formula & symmetry & functional & result \\
\hline
La$_{6}$Si$_{2}$GeAt$_{2}$I$_{4}$ & P$\bar{3}$m1, no. 164 & ML-r2SCAN+rVV10 & hole mass 1.61 m_e \\
MgGaGeN$_{3}$ & P2$_{1}$, no. 4 & an ML model of a calculation of effective masses (r2SCAN on HSE06's structure, without spin-orbit coupling) & mean hole mass 1.72 mₑ \\